Estimated by a model fitted to DFT

At the surrogate r2SCAN+rVV10 level, cubic Ti<sub>3</sub>AlC(100)/TiSi<sub>2</sub>(001) [Cmcm] shows a work per unit area to separate the interface into two free surfaces of 2.99 J m-2.
At the surrogate r2SCAN+rVV10 level, orthorhombic TaIrTe<sub>4</sub>(001)/rhombohedral MoB<sub>2</sub>(10-14) shows a work per unit area to separate the interface into two free surfaces of 0.87 J m-2.
According to surrogate r2SCAN+rVV10, Ba2OTe(001) (P4/nmm)/Tl2PtCl6(100) (Fm-3m) has a work per unit area to separate the interface into two free surfaces of 0.42 J m-2.
According to surrogate r2SCAN+rVV10, Fm-3m ThP(100) on I-42d AgAlS2(101) (remark: this method failed a lab check: work of separation) has a work per unit area to separate the interface into two free surfaces of 1.14 J m-2.